Estimated by a model fitted to DFT

Q: What does ML-estimated HSE06 give for Ga on the N sublattice and Zn on the Al sublattice on neighbouring sites in wurtzite AlN (remark: shallow levels aren't counted)?
A: The ε(-2/-3) referenced to the valence band edge is 5.21 eV.

Task: estimate the ML-predicted HSE06 result for C on N's site next to Ca on Ga's site in wurtzite GaN [P63mc] (remark: shallow levels aren't counted).
Answer: +4/+2 level, VBM-referenced 0.62 eV

Q: What does surrogate HSE06 give for O on P's site next to Ti on In's site in cubic InP [F-43m] (remark: shallow levels aren't counted)?
A: The (+1/0) level measured from the valence band maximum is 0.95 eV.

Q: What does ML-predicted HSE06 give for a Be_i interstitial beside molybdenum replacing a tungsten atom in 2H-WSe2 (remark: shallow levels aren't counted)?
A: The thermodynamic charge transition level (+1/0) from the valence band is 1.19 eV.